Crystal  Method  Remark  Density [g cm⁻³]
amorphous Zr$_{50}$Ni$_{34}$P$_{16}$  ML-r²SCAN  a learned potential made the glass  6.95
amorphous (HfO$_{2}$)$_{0.883}$(Al$_{2}$O$_{3}$)$_{0.064}$(SiO$_{2}$)$_{0.053}$  ML-r2SCAN+rVV10  a learned potential made the glass  8.57
amorphous As$_{8}$Se$_{63}$S$_{29}$  ML-r2SCAN+rVV10  a learned potential made the glass  3.62
amorphous GeO$_{0.494}$N$_{1.004}$  ML-r2SCAN+rVV10  a learned potential made the glass  4.68
amorphous 46.8SiO$_{2}$·46.8HfO$_{2}$·6.4La$_{2}$O$_{3}$  ML-r2SCAN+rVV10  a learned potential made the glass  5.78
amorphous Ta$_{84}$Mo$_{14}$Ni$_{2}$  ML-r²SCAN  a learned potential made the glass  15.26
amorphous Ge36In12Si7Te45  ML-r2SCAN+rVV10  a learned potential made the glass  5.42
amorphous In47Ta39Bi14 oxide  ML-r2SCAN+rVV10  a learned potential made the glass  7.71